A fitted model's guesses for materials that may not exist:

compound & method & unrelaxed work of separation [J/m²] \\
\hline
1L-Bi$_2$Se$_3$ in contact with Ir(100) & ML-r2SCAN+rVV10 & 3.34 \\
1L-antimonene in contact with Ga(010) & ML-r2SCAN+rVV10 & 0.97 \\
monolayer PtS2 on Ti(10-11) & ML-r2SCAN+rVV10 & 6.59 \\
1L-BiOBr in contact with Tl(0001) & ML-r2SCAN+rVV10 & 0.34 \\
1L-SnO in contact with Ca$_2$N & ML-r2SCAN+rVV10 & 1.30 \\
monolayer WSi2N4 on W(110) & ML-r2SCAN+rVV10 & 0.42 \\
monolayer WSe2 on Ti(10-11) & ML-r2SCAN+rVV10 & 1.86 \\
1L-SnO in contact with Rh(111) & ML-r2SCAN+rVV10 & 2.33 \\
1L-GaTe in contact with Ir(111) & ML-r2SCAN+rVV10 & 1.23 \\
1L-MoSSe (S side down) in contact with Rh(100) & ML-r2SCAN+rVV10 & 1.87 \\
monolayer PtS2 on VSe2 & ML-r2SCAN+rVV10 & 0.30 \\
1L-Bi$_2$Se$_3$ in contact with Co(10$\bar{1}$0) & ML-r2SCAN+rVV10 & 3.24 \\
monolayer GeS on In(001) & ML-r2SCAN+rVV10 & 0.46 \\
1L-arsenene in contact with Sn(101) & ML-r2SCAN+rVV10 & 0.39 \\
1L-WSe$_2$ in contact with RuAl(110) & ML-r2SCAN+rVV10 & 1.15 \\